Crystal, Symmetry, Case, Theory, Result
Pd-Sc compound Pd7Sc, Fm-3m, -, ML-r²SCAN, modulus of rigidity (G) 51 GPa
Sr-Rh compound Sr2Rh3, Cmce, (010) face, an ML model of the study of adsorption in HSE06+D4 (starting from r2SCAN+rVV10's structures), CO adsorption energy (HSE06+D4) -2.64 eV